Surrogate-model predictions

{"formula": "monoclinic hafnium oxide", "case": "(F_i–Cu_Hf) defect complex", "xc": "estimated HSE06", "binding energy (positive if they attract) (between neutral defects) [eV]": 1.36}